Estimates for ideal, clean interfaces

Pm-3m FeRh(110) on I4/mmm Ba2ZrS4(001)
functional: surrogate r2SCAN+rVV10
remark: this method failed a lab check: work of separation
ideal work of separation (W_sep): 1.3 J/m2

I-4 ZnAl2Se4 (100)/I-42d ZnSnP2 (100) junction
functional: surrogate r2SCAN+rVV10
ideal work of separation (W_sep): 0.9 J/m2

F-43m NiMnSb(100) on I-42m Ag2BaGeS4(001)
functional: surrogate r2SCAN+rVV10
remark: this method failed a lab check: work of separation
ideal work of separation (W_sep): 1.5 J/m2

Cmcm Pd3Te2 (110)/P-3m1 Ti2O (0001) junction
functional: surrogate r2SCAN+rVV10
ideal work of separation (W_sep): 4.1 J/m2